Properties predicted by machine learning:

With ML-r2SCAN+rVV10 with HSE06 band edges, we obtain for ZnTe (100) (F-43m) deposited on As2Te3 (100) (C2/m) a valence offset (film less substrate) of 0.46 eV.
Calculations on an O vacancy in SnNa2O2 [Immm, No. 71] with ML-DD-RSH-CAM (remark: further charges may be stable) yield a transition level above valence band (0/-1) of 2.92 eV.
With ML-DFT-PBEsol, we obtain for AgPtP2O8 [P2, No. 3] a shear modulus of 35.3 GPa.
Calculations on glassy As-Sb-Ga-Si (26 at.% Sb, 25 at.% Ga and 13 at.% Si, balance As) with ML-r2SCAN+D3 (remark: a learned potential made the glass) yield a formation energy of -0.20 eV/atom.
With ML-DFT (r2SCAN), we obtain for Ag2In2SnS6 [Cc] a static dielectric constant of 9.9.
Calculations on Fe21Ru21W4C6N6 [P-42m] with ML-DFT (r2SCAN) yield a formation energy of -0.03 eV per atom.
Calculations on a substitutional Sc impurity at the Y site in Bi12Y2Ac4Te3O24 [P-1, No. 2] with ML-DD-RSH-CAM (remark: further charges may be stable) yield a transition level above valence band (+1/0) of 0.31 eV.
With ML-r2SCAN+rVV10 with HSE06 band edges, we obtain for CuPd (110) on top of YAlO3 (010) an electron barrier of 4.40 eV.
Calculations on CoBe6Ti2S9 [R-3m, No. 166] with ML-r2SCAN+rVV10 yield a bulk modulus of 98 GPa.
With ML-DFT (r2SCAN), we obtain for Ti2CrO [Cm, No. 8] a shear modulus of 90 GPa.
Calculations on an interstitial H atom in gamma-Mg2SiO4 (in the growth that favours it most) with ML-r2SCAN with HSE06 band edges (remark: further charges may be stable) yield a formation energy with Fermi level in mid gap of 2.26 eV.
Calculations on Al2AuCu8(112) [C2/m, No. 12] with ML-DFT (r2SCAN) yield a work function of 4.83 eV.
With ML-r2SCAN+rVV10, we obtain for Ba2BiSbO6 (11-20) (R-3) on top of SiO2 (101) (I-42d) (remark: this method failed a lab check) a work of separation of 2.49 J/m².
Calculations on amorphous Al56Si24Ta15La5 oxide with ML-DFT (r2SCAN) (remark: a learned potential made the glass) yield a formation energy of -3.08 eV/atom.
With ML-DFT (r2SCAN), we obtain for Cr6Ti7 [R-3m, No. 166] an estimated band gap of 0.00 eV.
Calculations on Rh9Cu2In3S19F2 [P2/m, No. 10] with ML-hybrid DFT (HSE06) yield an estimated band gap of 0.12 eV.